Compound & Symmetry & Theory & B/G ratio \\
\hline
LuPt$_4$Sn & R$\bar{3}$, #148 & ML-r²SCAN & 3.2 \\
K$_3$Ca$_2$BiO$_6$ & C2/m, #12 & ML-r²SCAN & 1.7 \\
Ca$_3$Ru$_8$Os$_6$ & Fmmm, #69 & ML-r²SCAN & 3.1 \\
La3DyCr4B12 & Pmmm & ML-r²SCAN & 1.12 \\
Sr$_3$CaNb$_4$O$_{16}$ & I4$_1$/a, #88 & ML-r²SCAN & 3.0 \\
FeNb$_2$NiN & P4/mmm, #123 & ML-r²SCAN & 2.2 \\
Cu$_2$SbSe$_3$ & C2/m, #12 & ML-r²SCAN+rVV10 & 3.2 \\
La$_2$MnN$_2$ & C2/m, #12 & ML-r²SCAN & 1.7 \\
Th$_2$MoC$_3$ & Pnma, #62 & ML-r²SCAN & 1.9 \\
CsTlPb$_2$Br$_6$ & R3, #146 & ML-r²SCAN+rVV10 & 3.2 \\
Zr5Cd2O & I4/mcm & ML-r²SCAN & 2.3 \\
BaZrPd6 & P4/mmm & ML-r²SCAN & 2.5 \\